Surrogate-model predictions

Q: What does ML-predicted r²SCAN+rVV10 give for fluorite-type DyH2(111) deposited on tetragonal TiAl(101)?
A: The separation work is 2 J m⁻².

Q: What does ML-predicted r²SCAN+rVV10 give for hexagonal Ta2AlC(0001) deposited on rhombohedral MgCN2(01-12) (remark: this method failed a lab check: work of separation)?
A: The separation work is 1.5 J m⁻².

Task: estimate the ML-predicted r²SCAN+rVV10 result for cubic BaNbO3(100) deposited on hexagonal VB2(10-12).
Answer: separation work 3.5 J m⁻²

Task: estimate the ML-predicted r²SCAN+rVV10 result for Os(0001) on top of quartz-type GeO2(0001) (remark: this method failed a lab check: a work of adhesion's change between two substrates).
Answer: ideal work of separation (W_sep) 0.7 J m⁻²

Task: estimate the ML-predicted r²SCAN+rVV10 result for Pm-3m AuZn(110) on I4/mcm CuAl2(211).
Answer: separation work 2.3 J m⁻²

Q: What does ML-predicted r²SCAN+rVV10 give for tetragonal AgAlS2(101) deposited on α-Ge3N4(10-10)?
A: The separation work is 1.7 J m⁻².

Task: estimate the ML-predicted r²SCAN+rVV10 result for hexagonal Sr(10-10) deposited on B2 TmTl(100).
Answer: separation work 1.7 J m⁻²

Task: estimate the ML-predicted r²SCAN+rVV10 result for Ni(111) on top of MoSi-terminated Mo3Si(001) (remark: this method has passed no lab check, and failed one on pairs that react).
Answer: ideal work of separation (W_sep) 4.6 J m⁻²

Task: estimate the ML-predicted r²SCAN+rVV10 result for rhombohedral Zr3O(0001) deposited on tetragonal CdAs2(110) (remark: this method failed a lab check: work of separation).
Answer: separation work 2.8 J m⁻²

Task: estimate the ML-predicted r²SCAN+rVV10 result for cubic V3Ge(111) deposited on wolframite-type ZnWO4(110) (remark: this method failed a lab check: work of separation).
Answer: separation work 3.2 J m⁻²

Task: estimate the ML-predicted r²SCAN+rVV10 result for cubic RhSi(110) deposited on half-Heusler YPtSb(110) (remark: this method failed a lab check: work of separation).
Answer: separation work 2.5 J m⁻²

Task: estimate the ML-predicted r²SCAN+rVV10 result for tetragonal Pr2O2Te(103) deposited on orthorhombic K2PtS2(011).
Answer: separation work 0.5 J m⁻²

Task: estimate the ML-predicted r²SCAN+rVV10 result for CoAl(110) on top of rutile-type SiO2(110) (remark: this method failed a lab check: a work of adhesion's change between two substrates).
Answer: ideal work of separation (W_sep) 1.1 J m⁻²

Q: What does ML-predicted r²SCAN+rVV10 give for orthorhombic Cr3C2(001) deposited on tetragonal Hf3Si2(100)?
A: The separation work is 4.1 J m⁻².

Task: estimate the ML-predicted r²SCAN+rVV10 result for tetragonal PdHg(110) deposited on orthorhombic HfSi2(021).
Answer: separation work 2.1 J m⁻²

Q: What does ML-predicted r²SCAN+rVV10 give for cubic BaMoO3(110) deposited on cubic CsF(100) (remark: this method failed a lab check: work of separation)?
A: The separation work is 0.4 J m⁻².

Task: estimate the ML-predicted r²SCAN+rVV10 result for P63/mcm Hf5Ge3(0001) on Fm-3m CeO2(111) (remark: this method failed a lab check: work of separation).
Answer: separation work 2.7 J m⁻²

Task: estimate the ML-predicted r²SCAN+rVV10 result for Ir(111) on top of MoN-terminated MoN(11−20) (remark: this method has passed no lab check, and failed one on pairs that react).
Answer: ideal work of separation (W_sep) 4.2 J m⁻²

Q: What does ML-predicted r²SCAN+rVV10 give for hexagonal Zr(10-11) deposited on tetragonal WSi2(001)?
A: The separation work is 4.3 J m⁻².

Task: estimate the ML-predicted r²SCAN+rVV10 result for In(101) on top of YSi(111) (remark: this method has passed no lab check, and failed one on pairs that react).
Answer: ideal work of separation (W_sep) 1.3 J m⁻²

Task: estimate the ML-predicted r²SCAN+rVV10 result for orthorhombic Sb2S3(100) deposited on chalcopyrite AgGaTe2(101).
Answer: separation work 0.2 J m⁻²

Q: What does ML-predicted r²SCAN+rVV10 give for P63/mmc PtSn(10-11) on Cmcm Pd3Te2(110)?
A: The separation work is 2.2 J m⁻².

Q: What does ML-predicted r²SCAN+rVV10 give for TiSi2(021) [Cmcm] deposited on D88 Ti5Si3(10-10)?
A: The separation work is 3.7 J m⁻².

Q: What does ML-predicted r²SCAN+rVV10 give for orthorhombic SiS2(010) deposited on tetragonal BaWO4(001)?
A: The separation work is 0.3 J m⁻².

Q: What does ML-predicted r²SCAN+rVV10 give for Im-3m Na(110) on I41/amd Mo2N(001)?
A: The separation work is 1.2 J m⁻².

Task: estimate the ML-predicted r²SCAN+rVV10 result for rhombohedral Bi(01-12) deposited on cubic Laves phase HfMo2(110).
Answer: separation work 3 J m⁻²

Task: estimate the ML-predicted r²SCAN+rVV10 result for body-centered cubic Mo(111) deposited on rhombohedral RbPrSe2(0001) (remark: this method failed a lab check: work of separation).
Answer: separation work 0.5 J m⁻²

Q: What does ML-predicted r²SCAN+rVV10 give for L12 ScRh3(110) deposited on cubic LaMg(111)?
A: The separation work is 3.8 J m⁻².

Task: estimate the ML-predicted r²SCAN+rVV10 result for Os(0001) on top of TiSi(110) (remark: this method has passed no lab check, and failed one on pairs that react).
Answer: ideal work of separation (W_sep) 4.1 J m⁻²

Q: What does ML-predicted r²SCAN+rVV10 give for cubic RbCl(100) deposited on monoclinic Sc2Si2O7(010)?
A: The separation work is 0.8 J m⁻².

Task: estimate the ML-predicted r²SCAN+rVV10 result for P6/mmm SrAg5(0001) on P4/mmm NbIr(101).
Answer: separation work 2.7 J m⁻²

Task: estimate the ML-predicted r²SCAN+rVV10 result for face-centered cubic Au(100) deposited on L21 Co2FeSi(100).
Answer: separation work 3.5 J m⁻²